Zr3Zn3Al (No. 44) by ML-r2SCAN -> estimated band gap 0.00 eV
Mn2Ti3N5 (No. 123) by ML-r2SCAN+U -> estimated band gap 0.00 eV
Sn5TePb2O16 (No. 136) by ML-r2SCAN -> estimated band gap 0.77 eV
MgZn2Be2Te5 (No. 115) by ML-r2SCAN+rVV10 -> estimated band gap 2.19 eV